Machine-learning estimates, not calculations

Within ML-estimated HSE06, the Fe–vacancy complex (Fe(B)–Va(N)) in cubic boron nitride is found to have a binding energy (positive if they attract) (Fe_B(0) + v_N(+1) → Fe_B–v_N(+1)) of 2.16 eV.

The P–N complex (P(Ge)–N(i)) in germanium-I was studied in ML-predicted HSE06, where its binding energy (positive if they attract) (P_Ge(+1) + N_i(-1) → P_Ge–N_i(0)) equals 0.91 eV.

Sr migration by the vacancy mechanism in NiSi in Pnma (orthorhombic, on Ni's site, paired with a vacancy of Ni) was studied in estimated r2SCAN, where its migration barrier equals 2.62 eV.

Within ML-predicted HSE06, the S–Zn complex (S(O)–Zn(Hf)) in HZO (HfZrO4) in Pc (an ordered alloy) is found to have a binding energy (positive if they attract) (Fermi level at the host's own trapped hole's level) of 3.28 eV.

Interstitial Br diffusion in rhombohedral lithium tantalate (singly negative) was studied in estimated r2SCAN, where its migration barrier equals 1.06 eV.

Interstitial Ta diffusion in ordered crystalline IGZO (doubly positive) was studied in ML-predicted r2SCAN, where its migration barrier equals 1.09 eV.

Within ML-predicted r2SCAN, interstitial Mo diffusion in zinc-blende aluminum arsenide (singly positive) is found to have a migration barrier of 1.55 eV.

The Ga–Zr complex (Ga(O)–Zr(Sn)) in rutile tin dioxide was studied in surrogate HSE06, where its binding energy (positive if they attract) (Ga_O(+3) + Zr_Sn(0) → Ga_O–Zr_Sn(+3)) equals 0.44 eV.

Within ML-estimated HSE06, the Cu–Mg complex (Cu(Si)–Mg(C)) in 4H-silicon carbide in P63mc is found to have a binding energy (positive if they attract) (Cu_Si(-1) + Mg_C(0) → Cu_Si–Mg_C(-1)) of 2.82 eV.

Within ML-estimated HSE06, the Zr–Zr complex (Zr(Si)–Zr(Si)) in zircon-type hafnium silicate is found to have a binding energy (positive if they attract) (Zr_Si(-1) + Zr_Si(-1) → Zr_Si–Zr_Si(-2)) of 0.46 eV.

Within ML-predicted HSE06, the Se–vacancy complex (Se(O)–Va(O)) in β-gallium(III) oxide is found to have a binding energy (positive if they attract) (between neutral defects) of 0.35 eV.

P on C's site next to Ti on C's site in C in Fd-3m was studied in ML-HSE06, where its binding energy (positive if they attract) (between neutral defects) equals -0.01 eV.

Be on Al's site next to N on O's site in alpha-Al2O3 in R-3c was studied in surrogate HSE06 (remark: shallow levels aren't counted), where its transition level above valence band (+3/+2) equals 0.86 eV.

Within estimated r2SCAN, interstitial As diffusion in tetragonal zirconium dioxide (singly positive) is found to have a migration barrier of 1.38 eV.

Within surrogate HSE06, Mn on Hf's site next to Ti on Hf's site in monoclinic HfO2 in P21/c is found to have a binding energy (positive if they attract) (Mn_Hf(-2) + Ti_Hf(0) → Mn_Hf–Ti_Hf(-2)) of 0.25 eV.

Within ML-r2SCAN, interstitial Cr diffusion in fluorite-type calcium fluoride (singly positive) is found to have a migration barrier of 1.88 eV.

The B–Fe complex (B(Ge)–Fe(i)) in zinc-blende SiGe (an ordered alloy) was studied in estimated HSE06, where its binding energy (positive if they attract) (B_Ge(-1) + Fe_i(+1) → B_Ge–Fe_i(0)) equals 0.52 eV.

Within ML-estimated HSE06, the Na–Re complex (Na(Ti)–Re(Ti)) in rutile (titanium dioxide) is found to have a binding energy (positive if they attract) (Na_Ti(-3) + Re_Ti(0) → Na_Ti–Re_Ti(-3)) of 0.14 eV.

Within ML-predicted HSE06, B migration by the vacancy mechanism in MgO in Fm-3m (rock-salt, on Mg's site, paired with a vacancy of Mg, charge -1) is found to have a migration barrier of 2.25 eV.

Within ML-predicted HSE06, the Al–Te complex (Al(Si)–Te(O)) in zircon (ZrSiO4) is found to have a binding energy (positive if they attract) (Al_Si(-1) + Te_O(+1) → Al_Si–Te_O(0)) of 0.94 eV.

Ga on La's site next to a vacancy of O in hexagonal La2O3 in P-3m1 was studied in ML-estimated HSE06, where its binding energy (positive if they attract) (Ga_La(-2) + v_O(-1) → Ga_La–v_O(-3)) equals 0.73 eV.

Zn on Si's site next to interstitial Na in diamond cubic Si in Fd-3m was studied in ML-estimated HSE06, where its binding energy (positive if they attract) (Fermi level at the valence band's top) equals 0.43 eV.

Within surrogate HSE06, the C–O complex (C(O)–O(i)) in alpha-quartz silica (remark: shallow levels aren't counted) is found to have a transition level above valence band (-1/-2) of 6.69 eV.

Within surrogate HSE06, the Ti–vacancy complex (Ti(Zn)–Va(Te)) in zinc-blende ZnTe (remark: shallow levels aren't counted) is found to have a transition level below conduction band (0/-1) of 0.19 eV.